A fitted model's guesses for materials that may not exist:

diindium pentatelluride (space group C2/m), at T = 300 K by ML-r2SCAN+rVV10 -> ω at 50% κph accumulation 30 cm^-1
C₁₄H₁₅ClO₂S (space group P1̄) by ML-r2SCAN + SOC -> bandgap (r2SCAN, SOC included) 3.6 eV